Surrogate-model predictions

| formula | symmetry | case | method | result |
|---|---|---|---|---|
| wurtzite ZnO | - | Si_Zn substitutional defect immediately neighbouring Mo occupying one Zn site | ML-predicted HSE06 | binding energy associated with Mo_Zn(+3) + Si_Zn(+2) → Mo_Zn–Si_Zn(+5) -2.24 eV |
| rutile GeO2 | P42/mnm | single Be atom replacing Ge directly beside the Ge_i defect | surrogate HSE06 | binding energy for all-neutral constituents 8.45 eV |
| zinc-blende ZnTe | - | N-on-Te substitution adjacent to the Nb_Zn substitutional defect | ML-estimated HSE06 | binding energy at E_F = mid-gap 0.81 eV |
| β-Ga2O3 | - | complex of Cu on the Ga site and I at an O site | ML-estimated HSE06 | binding energy (positive if they attract) (Cu_Ga(0) + I_O(+1) → Cu_Ga–I_O(+1)) 1.44 eV |
| cubic Sc2O3 | - | Lu at a site normally held by Sc directly beside one Mg atom in place of a host Sc atom | surrogate HSE06 | binding energy for E_F pinned at the conduction band's bottom 0.04 eV |
| monoclinic ZrO2 | - | S_O-C_i complex | ML-estimated HSE06 | binding energy (positive if they attract) (S_O(0) + C_i(0) → S_O–C_i(0)) 0.59 eV |
| cubic BN | - | Y substituting for B adjacent to S occupying one N site | ML-predicted HSE06 | binding energy (attraction positive) for S_N(+1) + Y_B(0) + e⁻ → S_N–Y_B(0) 0.12 eV |
| zinc-blende SiGe | - | N occupying one Si site adjacent to N at a site normally held by Ge, an ordered alloy | surrogate HSE06 | stabilization energy of the pair in N_Ge(0) + N_Si(0) → N_Ge–N_Si(0) 1.85 eV |